K₅OBrCl₂ [#71] by ML-r2SCAN + spin-orbit coupling => spin-splitting energy ΔE (CB) 0.0 meV
NaCa₂ReO₆ [#14] by ML-r2SCAN + spin-orbit coupling => spin-splitting energy ΔE (CB) 0.0 meV
Ba₆Lu₄Be₁₂Se₄₅ [#7] by ML-r2SCAN + spin-orbit coupling => spin-splitting energy ΔE (CB) 0.2 meV
Na₆O(SeO₄)₂ [#225] by ML-r2SCAN + spin-orbit coupling => spin-splitting energy ΔE (CB) 0.0 meV
Ba7RaSi8Ag16Te8Se24 [Cm] by ML-r2SCAN + spin-orbit coupling => spin-splitting energy ΔE (CB) 0.1 meV
Cs₆Rb₂Mn₃Cu₂Te₈ [#20] by ML-r2SCAN + spin-orbit coupling => spin-splitting energy ΔE (CB) 0.1 meV
Ca₂SeS [#156] by ML-r2SCAN + spin-orbit coupling => spin-splitting energy ΔE (CB) 0.0 meV
Tl₂BiNpSe₆ [#225] by ML-r2SCAN + spin-orbit coupling => spin-splitting energy ΔE (CB) 0.0 meV
SrGdAgTe₃ [#63] by ML-r2SCAN + spin-orbit coupling => spin-splitting energy ΔE (CB) 0.0 meV
strontium pyrovanadate [#2] by ML-r2SCAN + spin-orbit coupling => spin-splitting energy ΔE (CB) 0.0 meV
Sr₂GeSe₂Te₂ [#40] by ML-r2SCAN + spin-orbit coupling => spin-splitting energy ΔE (CB) 0.0 meV
TaGa₂O₄(OH) [#144] by ML-r2SCAN + spin-orbit coupling => spin-splitting energy ΔE (CB) 8.1 meV
LiSrBiCl₆ [#163] by ML-r2SCAN + spin-orbit coupling => spin-splitting energy ΔE (CB) 0.0 meV
Al2MoO6 [P42/mnm] by ML-r2SCAN + spin-orbit coupling => spin-splitting energy ΔE (CB) 0.0 meV
C₆H₅N₃ [#11] by ML-r2SCAN + spin-orbit coupling => spin-splitting energy ΔE (CB) 0.0 meV
LiFeSe₂ [#122] by ML-r2SCAN + spin-orbit coupling => spin-splitting energy ΔE (CB) 0.2 meV